{"formula": "Sc2O3", "sg": "Fddd, no. 70", "case": "interstitial Sc diffusion, ion charge: 3, path: the easiest", "xc": "ML-r2SCAN+rVV10 on a learned potential's paths", "migration energy barrier [eV]": 2.33}
{"formula": "ZrAs2", "sg": "P6/mmm, no. 191", "case": "interstitial As diffusion, path: the easiest", "xc": "ML-r2SCAN on a learned potential's paths", "migration energy barrier [eV]": 0.40}
{"formula": "Na2Mg7", "sg": "P-3m1, no. 164", "case": "V_Mg migration, path: the easiest", "xc": "ML-r2SCAN on a learned potential's paths", "migration energy barrier [eV]": 0.37}
{"formula": "ZnInGaSe2S2", "sg": "C2, no. 5", "case": "V_Se migration, ion charge: 2, path: the easiest", "xc": "ML-r2SCAN+rVV10 on a learned potential's paths", "migration energy barrier [eV]": 1.32}
{"formula": "MgZr6VN5", "sg": "P4/mmm", "case": "N migration by the vacancy mechanism, path: the easiest", "xc": "ML-r2SCAN on a learned potential's paths", "migration energy barrier [eV]": 2.77}
{"formula": "Y7AlNb8O32", "sg": "P1", "case": "O migration by the vacancy mechanism, charge: -2, path: the easiest", "xc": "ML-HSE06 on a learned potential's paths", "migration energy barrier [eV]": 0.70}
{"formula": "bixbyite-type Bi2O3", "case": "V_O migration, ion charge: -2, path: the easiest", "xc": "ML-r2SCAN on a learned potential's paths", "migration energy barrier [eV]": 0.66}
{"formula": "BiCrO3", "sg": "P2/m, no. 10", "case": "interstitial O diffusion, path: the easiest", "xc": "ML-HSE06 on a learned potential's paths", "migration energy barrier [eV]": 0.96}